Machine-learning estimates, not calculations

Pm-3m YAg(100) on Fd-3m MgAl2O4(100); surrogate r2SCAN+rVV10 (remark: this method failed a lab check: work of separation); interfacial work of separation: 2.6 J m-2
palladium silicide (10-10)/OsAl2(001) junction; surrogate r2SCAN+rVV10 (remark: this method failed a lab check: work of separation); interfacial work of separation: 3.5 J m-2
R-3m CaUO4(01-12) on P-3m1 Tm2O2S(0001); surrogate r2SCAN+rVV10; interfacial work of separation: 1.7 J m-2
indium fluoride (10-14)/TaRuSb(110) junction; surrogate r2SCAN+rVV10; interfacial work of separation: 2.2 J m-2
platinum(100)/ScPd3(100) junction; surrogate r2SCAN+rVV10; interfacial work of separation: 5.5 J m-2
tantalum monoboride (111)/yttrium monosilicide (111) junction; surrogate r2SCAN+rVV10; interfacial work of separation: 3.4 J m-2
chromium monoboride (010)/sodium(100) junction; surrogate r2SCAN+rVV10; interfacial work of separation: 1.3 J m-2
P63/mmc Tm(0001) on Pm-3n Cr3Si(111); surrogate r2SCAN+rVV10; interfacial work of separation: 3.9 J m-2
P-6m2 NbN(10-12) on F-43m InAs(100); surrogate r2SCAN+rVV10 (remark: this method failed a lab check: work of separation); interfacial work of separation: 3.1 J m-2
rock salt-structured potassium chloride (110)/silver(001) interface; surrogate r2SCAN+rVV10 (remark: this method failed a lab check: a work of adhesion's change between two substrates); interfacial work of separation: 0.4 J m-2
MnP-structured palladium monosilicide (011)/ruthenium(0001) interface; surrogate r2SCAN+rVV10 (remark: this method has passed no lab check, and failed one on pairs that react); interfacial work of separation: 3.9 J m-2
P4/mmm PdHg(101) on Pm-3m PdCu3(110); surrogate r2SCAN+rVV10; interfacial work of separation: 2.5 J m-2
rock salt-structured zirconium carbide (110)/lead(111) interface; surrogate r2SCAN+rVV10 (remark: this method has passed no lab check, and failed one on pairs that react); interfacial work of separation: 2.2 J m-2
thulium(10-11)/diplatinum silicide (101) junction; surrogate r2SCAN+rVV10; interfacial work of separation: 4.1 J m-2
P42/mnm RuO2(101) on I4/mcm W5Si3(110); surrogate r2SCAN+rVV10; interfacial work of separation: 3.7 J m-2
orthorhombic perovskite-structured lanthanum indate (001)/rhenium(0001) interface; surrogate r2SCAN+rVV10 (remark: this method failed a lab check: a work of adhesion's change between two substrates); interfacial work of separation: 2.1 J m-2
Nb3Si(110)/YAg(110) junction; surrogate r2SCAN+rVV10; interfacial work of separation: 2.9 J m-2
tantalum triselenide (001)/MgAg(110) junction; surrogate r2SCAN+rVV10; interfacial work of separation: 1.2 J m-2
hexagonal cobalt(10-11)/dysprosium dihydride (110) junction; surrogate r2SCAN+rVV10; interfacial work of separation: 2.2 J m-2
MgCu2(111)/Sc3InN(110) junction; surrogate r2SCAN+rVV10; interfacial work of separation: 2.5 J m-2
pentatitanium trisilicide (0001)/platinum diselenide (0001) junction; surrogate r2SCAN+rVV10; interfacial work of separation: 2.2 J m-2
trigonal germanium dioxide (01-11)/silver oxide (100) junction; surrogate r2SCAN+rVV10; interfacial work of separation: 1.6 J m-2
P213 PdGa(100) on P41212 Ti5Si4(001); surrogate r2SCAN+rVV10; interfacial work of separation: 3.1 J m-2
praseodymium dihydride (111)/tantalum trisulfide (10-1) junction; surrogate r2SCAN+rVV10; interfacial work of separation: 1.2 J m-2